Surrogate-model predictions

Compound; Symmetry; System; Theory; Remark; Result
C; Fd-3m; interstitial H next to interstitial Ni; ML-HSE06; shallow levels aren't counted; transition level ε(1+/0) measured down from the CBM 3.27 eV
red copper oxide; #224; Ti–Be complex (Ti(Cu)–Be(Cu)); estimated HSE06; shallow levels aren't counted; transition level ε(1+/0) measured down from the CBM 0.69 eV
diamond-cubic germanium; -; Zn–Ga complex (Zn(Ge)–Ga(Ge)); ML-HSE06; shallow levels aren't counted; transition level ε(2−/3−) measured down from the CBM 0.25 eV
zincblende SiGe; #216; complex formed by vanadium in an interstitial position and Be replacing Si, ordered arrangement of the alloy atoms; surrogate HSE06; shallow levels aren't counted; transition level ε(1+/0) measured down from the CBM 1.07 eV